Approximate values from a learned model for possibly hypothetical materials (not calculations):

Crystal	Theory	Remark	Ideal work of separation [J m⁻²]
film of Ni3B(010) (Pnma) on Ni3N(10-11) (P6322)	ML-r2SCAN+rVV10	this method failed a lab check	4.80